Machine-learning estimates, not calculations

Task: estimate the surrogate r2SCAN+rVV10 result for CdSnP₂(101) deposited on RbTmO₂(0001).
Answer: work of separation 0.4 J/m²

Q: What does surrogate r2SCAN+rVV10 give for Ni₃Sn₄(100) deposited on Ca₃Ti₂O₇(100) (remark: this method failed a lab check: work of separation)?
A: The work of separation is 1.5 J/m².

Q: What does surrogate r2SCAN+rVV10 give for I4/mmm MoSi2(101) on F-43m InAs(110) (remark: this method failed a lab check: work of separation)?
A: The work of separation is 1.6 J/m².

Q: What does surrogate r2SCAN+rVV10 give for P63/mmc Ti3SiC2(0001) on I4/mmm TaNi2(110)?
A: The work of separation is 4.6 J/m².

Task: estimate the surrogate r2SCAN+rVV10 result for ZrSe₃(101) deposited on SrWO₄(001).
Answer: work of separation 0.4 J/m²

Q: What does surrogate r2SCAN+rVV10 give for Pm-3m Ba3SnO(100) on Amm2 BaTiO3(100) (remark: this method failed a lab check: work of separation)?
A: The work of separation is 2.8 J/m².

Q: What does surrogate r2SCAN+rVV10 give for HfRu(111) deposited on Ga₂AsP(001) [zincblende (100)] (remark: this method failed a lab check: work of separation)?
A: The work of separation is 3.4 J/m².

Q: What does surrogate r2SCAN+rVV10 give for Ta₂C(011̄1) deposited on ZrPtGe(001)?
A: The work of separation is 3.4 J/m².

Task: estimate the surrogate r2SCAN+rVV10 result for the Li(110)–MoB₂(011̄2) interface (remark: this method has passed no lab check, and failed one on pairs that react).
Answer: work of separation 3 J/m²

Task: estimate the surrogate r2SCAN+rVV10 result for Au(100) deposited on CoB(110).
Answer: work of separation 2.9 J/m²

Q: What does surrogate r2SCAN+rVV10 give for P63/mmc Co(0001) on I41/a SrAu2O4(112) (remark: this method failed a lab check: work of separation)?
A: The work of separation is 2.8 J/m².

Task: estimate the surrogate r2SCAN+rVV10 result for Hf(0001) on BiOCl(001) (matlockite structure) (remark: this method failed a lab check: a work of adhesion's change between two substrates).
Answer: work of separation 1.8 J/m²

Task: estimate the surrogate r2SCAN+rVV10 result for Pnma Ru2Si(010) on Pm-3n W(110).
Answer: work of separation 5.3 J/m²

Q: What does surrogate r2SCAN+rVV10 give for AlB₂(101̄2) deposited on BaZnO₂(011̄2) (remark: this method failed a lab check: work of separation)?
A: The work of separation is 1.6 J/m².

Task: estimate the surrogate r2SCAN+rVV10 result for Si(111) deposited on SrCaSi(100).
Answer: work of separation 1.7 J/m²

Task: estimate the surrogate r2SCAN+rVV10 result for Mg(101̄1) deposited on TiTc(111).
Answer: work of separation 2.6 J/m²

Q: What does surrogate r2SCAN+rVV10 give for P63mc BeO(10-10) on Cmc21 Bi2GeO5(110)?
A: The work of separation is 1.2 J/m².

Q: What does surrogate r2SCAN+rVV10 give for NbPd₃(101) deposited on Sc₂C(011̄1)?
A: The work of separation is 3.2 J/m².

Q: What does surrogate r2SCAN+rVV10 give for AuSn(101̄1) deposited on Co₂MnSn(110)?
A: The work of separation is 2.1 J/m².

Task: estimate the surrogate r2SCAN+rVV10 result for the La(111)–MgCO₃(101̄4) interface (remark: this method failed a lab check: a work of adhesion's change between two substrates).
Answer: work of separation 0.6 J/m²

Task: estimate the surrogate r2SCAN+rVV10 result for ZrPtGe(100) deposited on TiB₂(101̄1).
Answer: work of separation 3.2 J/m²